Machine-learning estimates, not calculations

surrogate HSE06 hybrid DFT predicts that the Co_i–O_i pair in monoclinic hafnia (remark: shallow levels aren't counted) has a (2-/3-) charge transition level above the VBM of 5.38 eV.